## RbKBiNbO<sub>6</sub> (space group P2<sub>1</sub>/c, No. 14)
ML-DFT (r2SCAN) results
mean electron mass: 0.54 electron masses

## Ca<sub>2</sub>ZnF<sub>6</sub> (space group Immm, No. 71)
ML-DFT (r2SCAN) results
mean electron mass: 0.62 electron masses

## Ac<sub>2</sub>HgO<sub>4</sub> (space group C2/m, No. 12)
ML-DFT (r2SCAN) results
mean electron mass: 0.94 electron masses

## KGdHfO4 (space group Pbcm)
ML-DFT (r2SCAN) results
mean electron mass: 1.00 electron masses

## Zn<sub>2</sub>GaPN<sub>4</sub> (space group I-4, No. 82)
ML-DFT (r2SCAN) results
mean electron mass: 0.31 electron masses

## Ta<sub>2</sub>InFeMoF<sub>18</sub> (space group P1, No. 1)
ML-r2SCAN+U results
mean electron mass: 23.8 electron masses

## GeF<sub>4</sub> (germanium(IV) fluoride) (space group P-1, No. 2)
ML-r2SCAN+rVV10 results
mean electron mass: 0.72 electron masses

## MgSn<sub>18</sub>S<sub>41</sub> (space group P1, No. 1)
ML-r2SCAN+rVV10 results
mean electron mass: 0.54 electron masses

## OsC3O3F2 (space group P31)
ML-DFT (r2SCAN) results
mean electron mass: 5.4 electron masses

## Cs<sub>2</sub>Te<sub>3</sub> (space group Cmc2<sub>1</sub>, No. 36)
ML-r2SCAN+rVV10 results
mean electron mass: 0.40 electron masses

## Cs<sub>2</sub>CaNb<sub>6</sub>Cl<sub>18</sub> (space group P-1, No. 2)
ML-DFT (r2SCAN) results
mean electron mass: 24.0 electron masses

## Ba<sub>2</sub>PtI<sub>2</sub> (space group R-3m, No. 166)
ML-r2SCAN+rVV10 results
mean electron mass: 0.81 electron masses

## AcSF (space group P4/nmm, No. 129)
ML-DFT (r2SCAN) results
mean electron mass: 0.45 electron masses

## Tl<sub>2</sub>SrThSe<sub>4</sub> (space group P2/m, No. 10)
ML-r2SCAN+rVV10 results
mean electron mass: 0.94 electron masses

## Zr<sub>26</sub>RuO<sub>54</sub> (space group Fm-3m, No. 225)
ML-DFT (r2SCAN) results
mean electron mass: 6.3 electron masses

## K<sub>2</sub>Ni<sub>3</sub>F<sub>8</sub> (space group P2<sub>1</sub>/c, No. 14)
ML-r2SCAN+U results
mean electron mass: 16.7 electron masses